compound & symmetry & system & functional & remark & result \\
\hline
Au8Zn2Sn & C2/m & - & ML-DFT (r2SCAN) & - & unscreened plasma frequency 6.3 eV \\
SmOs$_2$B$_2$ & Fddd, #70 & - & ML-DFT (r2SCAN) & - & plasma energy ħω_p (r2SCAN) 2.8 eV \\
a-Ta$_{0.76}$Al$_{0.13}$Ti$_{0.11}$O$_{2.315}$ & - & - & ML-DFT (r2SCAN) & a learned potential made the glass & ε(0) 17 \\
Os3IrB4 & P-6m2 & - & ML-DFT (r2SCAN) & - & unscreened plasma frequency 5.3 eV \\
BaGeSe$_3$ & Cc, #9 & - & ML-r2SCAN+rVV10 & - & hole mass 1.1 m0 \\
KPd$_2$Cu$_3$ & P6/mmm, #191 & - & ML-DFT (r2SCAN) & - & unscreened plasma frequency 4.7 eV \\
YTa/amorphous SiO$_2$ & - & - & ML-DFT (r2SCAN) & a learned potential made the glass; this method failed a lab check & effective metal work function 3.2 eV \\
Fe$_{20}$CuNi$_3$Rh$_{24}$ & P6$_3$/mcm, #193 & - & ML-DFT (r2SCAN) & - & estimated E$_{gap}$ 0.0 eV \\
SrAgScSe$_3$ & P2$_1$/m, #11 & point defect V$_{\mathrm{Ag}}$, in the growth that favours it most & ML-r2SCAN with HSE06 band edges & further charges may be stable & midgap formation energy -0.1 eV \\
a-Si$_{0.38}$Y$_{0.28}$Zr$_{0.2}$Hf$_{0.14}$O$_{1.86}$ & - & - & ML-r2SCAN+rVV10 & a learned potential made the glass & energy of formation -3.5 eV/atom \\
NdMoO4 & C2/c & - & ML-r2SCAN+U & - & formation energy per atom -2.9 eV/atom \\
TlGaSeS$_2$ & Cmc2$_1$, #36 & - & ML-r2SCAN and r2SCAN+rVV10 & - & static dielectric constant κ 19 \\
a-Al$_{0.84}$Ga$_{0.16}$O$_{1.5}$ & - & - & ML-DFT (r2SCAN) & a learned potential made the glass & ε(0) 9 \\
Sr$_8$Ca$_8$Y$_7$BeTc$_8$O$_{48}$ & P1, #1 & - & ML-DFT (r2SCAN) & - & formation energy per atom -2.8 eV/atom \\
Sr$_3$VSi$_2$O$_8$ & P$\bar{3}$m1, #164 & - & ML-r2SCAN+U & without LO-TO splitting & highest-frequency Γ mode without LO–TO splitting 1027 1/cm \\
amorphous Si15Ge22S63 & - & - & ML-r2SCAN+D3 & a learned potential made the glass & ΔE$_f$ -0.4 eV/atom \\
Fe3SbO7 & Cmcm & - & ML-hybrid DFT (HSE06) & - & estimated E$_{gap}$ 3.2 eV \\
amorphous Si76B14Y10 oxide & - & - & ML-r2SCAN with HSE06's shift & a learned potential made the glass; this method failed a lab check & estimated Tauc bandgap E$_g$ 6.9 eV \\
InGaAs$_2$(100) [P$\bar{4}$m2] [zincblende (110)] deposited on AlInAs$_2$(100) [P$\bar{4}$m2] [zincblende (110)] & - & - & ML-r2SCAN+rVV10 with HSE06 band edges & - & barrier height for holes going from InGaAs$_2$ to AlInAs$_2$ 0.3 eV \\
ZrNCl monolayer supported on Ag(110) & - & - & ML-r2SCAN+rVV10 & - & unrelaxed interfacial cleavage energy 0.5 J/m² \\
V$_4$GaSnSi$_2$ & Pmmn, #59 & - & ML-DFT (r2SCAN) & - & shear modulus G 88 GPa \\
Na$_2$Ga$_3$Pd$_2$Pb$_4$F & Pm, #6 & - & ML-DFT (r2SCAN) & - & shear modulus G 17 GPa \\
Ca5Te4S & Imm2 & (010) surface & ML-BEEF-vdW, on RPBE's structures & - & H adsorption energy (BEEF-vdW) 1.3 eV \\
Ba$_3$ScGaAu & Ima2, #46 & - & ML-r2SCAN+rVV10 & - & unscreened plasma frequency 1.7 eV \\